LaB7C3N4 (P63/m) | ML-r2SCAN | bulk modulus B_0: 127 GPa
Na₂Si₂O₅ (R3̄m, no. 166) | ML-r2SCAN | bulk modulus B_0: 105 GPa
CsYZnTe3 (Cmcm) | ML-r2SCAN | bulk modulus B_0: 19.3 GPa
La3Pd2Cu3 (P-62m) | ML-r2SCAN | bulk modulus B_0: 71 GPa